Machine-learning estimates, not calculations

[ML-predicted HSE06] wurtzite GaN, Sn on the Ga sublattice directly beside Te substituting for N (remark: shallow levels aren't counted): CBM-referenced depth of ε(+2/+1) = 0.04 eV
[ML-HSE06] zinc-blende ZnSe, Mg substituting for Zn and the P_Se substitutional defect side by side (remark: shallow levels aren't counted): distance of the +1/0 level below the conduction band = 2.14 eV
[ML-HSE06] cubic Y2O3 (space group Ia-3), As on Y's site next to Hf on Y's site (remark: shallow levels aren't counted): depth of the -2/-3 level below the CBM = 0.53 eV
[ML-predicted HSE06] monoclinic HfO2 (space group P21/c), complex of the Mg_Hf substitutional defect and B substituting for Hf at nearest-neighbour separation (remark: shallow levels aren't counted): charge transition level (+1/0) below the conduction band minimum = 4.92 eV
[ML-predicted HSE06] α-quartz SiO2, Cu_i interstitial beside a Ga_O substitution (remark: shallow levels aren't counted): transition level below conduction band (+1/0) = 4.41 eV
[surrogate HSE06] HfSiO4 (space group I41/amd), extra, interstitial C atom next to a K atom at an interstitial site (remark: shallow levels aren't counted): transition level below conduction band (+3/+2) = 4.82 eV
[estimated HSE06] InGaZnO4 (space group P2/m), Ca_Ga-Ga_Zn complex, an ordered alloy (remark: shallow levels aren't counted): +1/0 transition level relative to the CBM (downward) = 2.79 eV
[ML-HSE06] 4H-SiC, Pd_Si substitution beside a Ga_Si substitution (remark: shallow levels aren't counted): 0/-1 transition level relative to the CBM (downward) = 2.43 eV
[ML-estimated HSE06] cubic GaP, nitrogen replacing a phosphorus atom next to a fluorine interstitial (remark: shallow levels aren't counted): energy of the +1/-1 transition below the conduction band bottom = 1.69 eV
[ML-predicted HSE06] θ-Al2O3, nearest-neighbor pair of a H_i interstitial and substitutional Zn on the Al sublattice (remark: shallow levels aren't counted): charge transition level (+1/0) below the conduction band minimum = 6.23 eV
[ML-predicted HSE06] hexagonal La2O3, complex of interstitial Cu and Si occupying one O site at nearest-neighbour separation (remark: shallow levels aren't counted): transition level below conduction band (+1/0) = 2.12 eV
[surrogate HSE06] bulk 2H-WS2, nearest-neighbour configuration of Ti on the W sublattice and one Mo atom in place of a host W atom (remark: shallow levels aren't counted): transition level below conduction band (0/-1) = 1.36 eV